# Neural-network predictions for real and hypothetical materials

MnIn4SnS8 (No. 160) by ML-DFT (r2SCAN) => spectral reflectance R(λ) at 550 nm 26 %
La2Fe4Ni11Ir7 (Cmcm) by ML-DFT (r2SCAN) => spectral reflectance R(λ) at 550 nm 62 %
Zr6IrN (No. 12) by ML-r2SCAN+rVV10 => spectral reflectance R(λ) at 550 nm 55 %
Sr5Ca2Cu7Ni14As7 (No. 75) by ML-DFT (r2SCAN) => spectral reflectance R(λ) at 550 nm 48 %
Gd2IrOsP2O2 (P-4m2) by ML-DFT (r2SCAN) => spectral reflectance R(λ) at 550 nm 38 %
Mn7As (No. 225) by ML-DFT (r2SCAN) => spectral reflectance R(λ) at 550 nm 48 %
Pd9FeGe2 (No. 123) by ML-DFT (r2SCAN) => spectral reflectance R(λ) at 550 nm 66 %
Zr3Ni3Ga2 (No. 193) by ML-DFT (r2SCAN) => spectral reflectance R(λ) at 550 nm 56 %
La2PdRh (Amm2) by ML-DFT (r2SCAN) => spectral reflectance R(λ) at 550 nm 53 %
CaRh2Te2 (No. 139) by ML-DFT (r2SCAN) => spectral reflectance R(λ) at 550 nm 45 %
La3YHfO3 (No. 65) by ML-DFT (r2SCAN) => spectral reflectance R(λ) at 550 nm 56 %
NiCu5Mg (No. 8) by ML-DFT (r2SCAN) => spectral reflectance R(λ) at 550 nm 66 %